Properties predicted by machine learning for possibly hypothetical materials:

- tetragonal VCuAl<sub>2</sub>(201) surface in P4/mmm: ML-DFT (r2SCAN) work function φ 4.44 eV
- amorphous Y73Si27 oxide: an ML model of a learned potential mass per unit volume 4.54 g/cm3
- Sr3Ba4In4 in Immm: ML-DFT (r2SCAN) ħω_p 1.74 eV
- I in Cu at 450 K: ML-DFT (r2SCAN) grain-boundary segregation free energy ΔG<sub>seg</sub> -1.31 eV
- ditungsten carbide (010)/aluminum antimonide (111)A stack, coincidence cell 2: ML-r2SCAN+rVV10 with HSE06 band edges (remark: this method failed a lab check) electron injection barrier 0.93 eV
- cubic Sc<sub>3</sub>Ga<sub>5</sub>S<sub>12</sub> in Ia-3d, Ga self-interstitial, in the growth that favours it most: ML-r2SCAN with HSE06 band edges (remark: further charges may be stable) midgap formation energy 1.19 eV
- tetragonal Sr<sub>4</sub>UON<sub>4</sub> in I4/m: ML-DFT (r2SCAN) hole effective mass 2.00 mₑ
- Ni7ZnO8 in R-3m, temperature: 300: ML-DFT (r2SCAN) Tr(κ<sub>L</sub>)/3 of the isotopically pure material at 300 K (BTE, r2SCAN functional) 19.4 W/(m·K)
- amorphous Ga82Y18 oxide: ML-DFT (r2SCAN) (remark: a learned potential made the glass) formation energy E<sub>f</sub> -2.49 eV atom⁻¹
- MgCd4Hg3Te8 in Ama2: ML-r2SCAN+rVV10 G-modulus 12.8 GPa
- Zn<sub>0.5</sub>Ge<sub>0.27</sub>W<sub>0.2</sub>In<sub>0.03</sub>O<sub>1.69</sub> glass: ML-r2SCAN+rVV10 (remark: a learned potential made the glass) ΔE<sub>f</sub> -1.84 eV atom⁻¹
- WIr<sub>3</sub> deposited on gallium phosphide (001): ML-DFT (r2SCAN) specific interfacial energy 1.28 J/m2
- a-Al<sub>2</sub>O<sub>3</sub>–crystalline MoScN<sub>2</sub> interface: ML-DFT (r2SCAN) (remark: a learned potential made the glass) unrelaxed W<sub>sep</sub> 1.46 J/m2
- orthorhombic MoIn<sub>15</sub>As<sub>16</sub> in Fmm2: ML-hybrid DFT (HSE06) predicted VBM–CBM gap 0.12 eV
- tetragonal MgAgHg in I4mm: ML-r2SCAN, from the Fermi surface mean plasma energy ħω_p 7.92 eV
- tetragonal scandium vanadate (ScVO<sub>4</sub>) in I4<sub>1</sub>/amd, Cl-for-O substitution: ML-hybrid DFT (HSE06) (remark: further charges may be stable) charge-state transition level (+1/0) referenced to the VBM 2.89 eV
- monoclinic NaGeSbO<sub>5</sub> in C2/c: ML-DFT (r2SCAN) E<sub>form</sub> -1.82 eV atom⁻¹
- monoclinic NH<sub>4</sub>LuCl<sub>4</sub> in C2/c: ML-r2SCAN+rVV10 hole effective mass 4.2 mₑ
- tetragonal Ba<sub>8</sub>La<sub>3</sub>Pt<sub>4</sub>(100) surface in P4/nmm: ML-DFT (r2SCAN) surface energy σ 0.38 J/m2
- tetragonal Ag<sub>2</sub>ZnSiTe<sub>4</sub> in I-42m: ML-r2SCAN+rVV10 effective mass of electrons 0.136 mₑ
- YAuSe2 in P3m1: ML-r2SCAN and r2SCAN+rVV10 ε<sub>s</sub> 16.1
- aluminum magnesium oxynitride glass (Al<sub>0.58</sub>Mg<sub>0.42</sub>O<sub>1.123</sub>N<sub>0.111</sub>): ML-DFT (r2SCAN) (remark: a learned potential made the glass) predicted bandgap energy with band tails included 3.11 eV
- CsNa2As in P-1: ML-r2SCAN+rVV10 effective mass of electrons 0.164 mₑ
- monoclinic ordered CdSnAs<sub>1.5</sub>P<sub>0.5</sub>(001) surface in C2, from the bulk band edges: ML-hybrid DFT (HSE06) ionization energy 4.78 eV